Rough figures, taken from calculations and perturbed at random

Task: estimate the approximate HSE06 result for Ca on Hf's site next to a vacancy of O in monoclinic HfO2 [P21/c] (remark: the host may rearrange around Ca_Hf(0)).
Answer: pairing energy for neutral pair from neutral constituents (positive means attraction) 7.19 eV